Co(0001)–MgAl2O4(001) (spinel type) interface / ML-r²SCAN+rVV10 with HSE06 band edges / barrier height ΦBn 3.30 eV
F-43m BN(100) on Pnma CaSnO3(010), fit 3 / ML-r²SCAN+rVV10 with HSE06 band edges / valence band step from CaSnO3 to BN 1.90 eV
a-Ta2O5–Al2O3 (55 mol% Ta2O5, 45 mol% Al2O3) / ML-r²SCAN (remark: a learned potential made the glass) / ΔE_form -3.00 eV per atom
a-Ga0.88Sr0.12O1.1N0.23 / ML-r²SCAN (remark: a learned potential made the glass) / ΔE_form -2.06 eV per atom
MnNi2V4Pd [P4mm] / ML-r²SCAN / modulus of rigidity (G) 69 GPa
Zn15Se4S8O3 [C2] / ML-HSE / estimated electronic band gap 2.38 eV
BiYO3 [Pmc21] / ML-r²SCAN (remark: without LO-TO splitting) / highest Γ-point phonon frequency 610 cm-1
a-ZnO-MgO (molar ratio 68:32) / ML-r²SCAN+rVV10 (remark: a learned potential made the glass) / density 4.67 g/cm³
Au [Fm-3m], dilute Ga impurity / ML-r²SCAN / solution energy relative to the elemental solute -0.22 eV
Sc4SbSe4(001) [I4/m] / ML-r²SCAN / surface formation energy 0.45 J/m2
WPt6Cu(110) [P4/mmm] / ML-r²SCAN / vacuum work function 5.07 eV
ordered Mg0.75Cd0.25Te(100) [P-43m] / an ML model of the study of adsorption in HSE06 (starting from r²SCAN's structures) / CO adsorption energy (HSE06) -0.21 eV
amorphous SiO2/HfO2 with a mixed-oxide dipole layer (50% Tb, 50% Mg) / ML-r²SCAN (remark: a learned potential made the glass; this method failed a lab check; the HfO2 is largely crystalline) / threshold voltage shift -0.387 V
HgEr2S4 [Pnma] / ML-HSE (remark: 4f levels left out) / estimated electronic band gap 2.74 eV
Sr2IrO5 [Pnma], (100) surface, from the bulk band edges / ML-r²SCAN / ionization energy 5.03 eV
Zn4Fe6Cu7NiMo2 [P1] / ML-r²SCAN / estimated electronic band gap 0.00 eV
Hg2As2O7 [C2/c] / ML-HSE / ε_inf 3.63
junction between Al0.5625In0.4375As and Ga0.1875In0.8125P on a (001) GaAs0.9375P0.0625 substrate / ML-HSE06 + SOC (remark: this method failed a lab check) / valence band step from In0.8125Ga0.1875P to In0.4375Al0.5625As 0.23 eV
TiAsO4 [Cm] / ML-r²SCAN+U (remark: without LO-TO splitting) / highest Γ-point phonon frequency 930 cm-1
AlAs0.8125P0.1875/AlSb on GaAs0.8125Sb0.1875(001) / ML-HSE06 + SOC (remark: this method failed a lab check) / valence band step from AlSb to AlAs0.8125P0.1875 -1.22 eV
CuZn(110)–SiO2(110) (rutile structure) interface / ML-r²SCAN+rVV10 with HSE06 band edges / barrier height ΦBn 3.31 eV
FeSb3As3Ru [Pbam] / ML-r²SCAN / modulus of rigidity (G) 80 GPa
a-Si9Sb7Se84 (at.%) / ML-HSE (remark: a learned potential made the glass) / estimated Eg excluding tail states 2.11 eV
ZrPd2Sn [Fm-3m], (100) surface / ML-r²SCAN / vacuum work function 4.32 eV
Ba3Y2Bi2Cl8O8 [P-3m1] / ML-r²SCAN+rVV10 / modulus of rigidity (G) 19.1 GPa
ML ZrNCl/Pd(100) interface / ML-r²SCAN+rVV10 with HSE06 band edges (remark: this method failed a lab check) / barrier height ΦBn 0.20 eV
amorphous Fe67B18Mo9W6 / ML-r²SCAN (remark: a learned potential made the glass) / density 8.69 g/cm³
Bi(0001)–BaF2(111) (fluorite type) interface / ML-r²SCAN+rVV10 with HSE06 band edges / barrier height ΦBn 3.86 eV
junction between Cd0.625Hg0.375S and Hg0.125Zn0.25Cd0.625S0.875Te0.125 on a (001) Hg0.375Cd0.625S substrate / ML-HSE06 + SOC (remark: this method failed a lab check) / conduction band step from Hg0.375Cd0.625S to Hg0.125Zn0.25Cd0.625S0.875Te0.125 0.45 eV
Pb(111)–Na2O(110) (antifluorite type) interface / ML-r²SCAN+rVV10 with HSE06 band edges / barrier height ΦBn 0.75 eV
Li3SmP2S8(100) [Pba2], from the bulk band edges / ML-r²SCAN+rVV10 (remark: 4f levels left out) / ionization energy 6.15 eV
K2ZnCl4 [Pnma] / ML-r²SCAN+rVV10 / estimated electronic band gap 5.27 eV